These calculated values have been blurred a little, so none is exact.

The approximate hybrid DFT (HSE06) segregation energy (from the interior of GaAs) for interfacial Fe occupying Al or Ga lattice sites in the Al0.5Ga0.5As/GaAs(001) heterostructure (1.56×10¹⁴ per cm²) is about -0.02 eV.
Turning to Ni3Ir on amorphous HfSiO4 (remark: a learned potential made the glass), the approximate DFT (r2SCAN) unrelaxed work of separation amounts to about 1.28 J/m².
Method: approximate r2SCAN+rVV10 with HSE06 band edges; property: hole barrier; structure: P63/mmc Cd(0001) on Fd-3m MgSc2S4(100) (remark: this method failed a lab check: a barrier's change between two metals on one substrate); value: about 2.7 eV.
Result for diffusion of B-site Mg via B vacancies in BN (boron nitride) (F-43m, zinc-blende, q=-4) (remark: The guest and the vacancy have formal charges of one sign, so they may repel, and be kept together only by the definition), approximate DFT (r2SCAN) level, top of the highest hop in which the guest moves: 0.73 eV.
